Predictions of a model fitted to DFT for possibly hypothetical materials (not simulated directly).

formula  symmetry  functional  total integrated IR intensity [km/mol]
SrCaS$_2$O$_8$  I$\bar{4}$m2  ML-r2SCAN meta-GGA  7075
Zn$_2$NiAs$_2$P$_4$O$_{18}$  P2$_1$/c  ML-r2SCAN meta-GGA  18477